# Machine-learning estimates (not calculations)

We ran ML-r²SCAN with hybrid band edges on the a-Al0.8Si0.2S1.37N0.15/GaN interface (remark: a learned potential made the glass; this method failed a lab check) and found that its electron injection barrier is 2.15 eV.

When the Cl_Se defect in olivine-type Mg2GeSe4 is calculated with ML-r²SCAN with HSE06 band edges (remark: further charges may be stable), the ε(0/-) − Ev is 1.74 eV.

We ran ML-r2SCAN meta-GGA on a-HfO2 covered by largely disordered Al3Cu, interfacial oxygen 7 nm⁻² (remark: a learned potential made the glass) and found that its W_sep (unrelaxed) is 3.51 J/m².

We ran ML-r2SCAN meta-GGA on Sc8PdAg2 (space group C2/m) and found that its estimated Eg is 0.00 eV.

We ran ML-r²SCAN+D3 on amorphous Ga16Ge5Te79 (remark: a learned potential made the glass) and found that its formation energy per atom is -0.05 eV/atom.

We ran ML-r²SCAN+rVV10 on the TiTeS bilayer (remark: this method failed a lab check) and found that its separation energy per unit area is 0.319 J/m².

When Pd2CuBi4 (space group No. 123) is calculated with ML-r2SCAN meta-GGA, the estimated Eg is 0.00 eV.

We ran ML-r²SCAN+rVV10 on ordered Sb2Te0.5Se2.5 (space group No. 4) (remark: without LO-TO splitting) and found that its highest Γ-point phonon frequency is 213 cm-1.